ML-r²SCAN+rVV10 gives Ti$_2$N (101) covered by Sb (0001) (remark: this method failed a lab check) a work of separation of 1.9 J/m2.

ML-r²SCAN+rVV10 predicts that Hf-terminated HfB$_2$ (0001) covered by Pt (111) (remark: this method failed a lab check) has a work of separation of 6.1 J/m2.